Surrogate-model predictions

Crystal, Theory, Ideal work of separation [J/m2]
cadmium(0001) (P6₃/mmc) deposited on Ta₅N₆(0001) (P6₃/mcm), surrogate r2SCAN+rVV10, 1.88
cesium(100) (Im3̄m) deposited on SrNb₄O₆(001) (P4/mmm), surrogate r2SCAN+rVV10, 0.68